Predictions of a model fitted to DFT for real and hypothetical materials (not simulated directly):

formula & space group & theory & 12 component of the elastic stiffness tensor in Voigt notation [GPa] \\
\hline
monoclinic SrSb$_{2}$F$_{10}$ & Cc & ML-r2SCAN+rVV10 & 17 \\
tetragonal Sr$_{5}$CaAm$_{2}$Cu$_{2}$O$_{9}$ & P4mm & ML-r²SCAN & 66 \\
trigonal Dy$_{4}$PdPt & P$\bar{3}$m1 & ML-r²SCAN & 56 \\
tetragonal ZrCoGeSb & P4/nmm & ML-r²SCAN & 71 \\
C26H10F2N4O2 & P-1 & ML-r2SCAN+rVV10 & 12 \\
trigonal Ir$_{3}$Sc$_{2}$Ni & P$\bar{3}$m1 & ML-r²SCAN & 155 \\
rhombohedral BaMnZn$_{5}$InCu$_{3}$ & R$\bar{3}$m & ML-r²SCAN & 51 \\
orthorhombic Fe$_{2}$ZrPtCu$_{2}$Sc$_{3}$ & Amm2 & ML-r²SCAN & 95 \\
tetragonal MgMnIr$_{4}$Sn$_{2}$ & P4/mmm & ML-r²SCAN & 114 \\
orthorhombic Ba$_{3}$RhIn$_{3}$Sn$_{2}$ & Amm2 & ML-r²SCAN & 28 \\
orthorhombic Ca$_{8}$OCo$_{2}$ & Immm & ML-r²SCAN & 19 \\
orthorhombic thallium bismuth ditelluride (TlBiTe$_{2}$) & Fmmm & ML-r2SCAN+rVV10 & 16 \\